magnesium orthogermanate (P2$_1$/c), oxygen self-interstitial (O$_{i}$); ML-r2SCAN with HSE06 band edges (remark: further charges may be stable); (+/0) donor level above the valence band: 1.17 eV